crystal; symmetry; theory; remark; result
film of a-NdScO3 on 1L-WS2; -; ML-r2SCAN with hybrid band edges; "a learned potential made the glass; this method failed a lab check; 4f levels left out"; electron barrier 3.12 eV
CoTi2Ge2As; Pnma; ML-r²SCAN; -; bulk modulus 142 GPa
Nb1 Si1 Sm1(001) surface; P4/nmm, No. 129; an ML model of the study of adsorption in HSE06+D4 (starting from r2SCAN's structures); -; adsorption energy of OH by HSE06+D4 -1.72 eV
In0.375Ga0.625As0.0625Sb0.9375/In0.75Al0.25P on GaSb(001); -; ML-HSE06 with spin–orbit coupling; this method failed a lab check; hole barrier from the first layer into the second 0.95 eV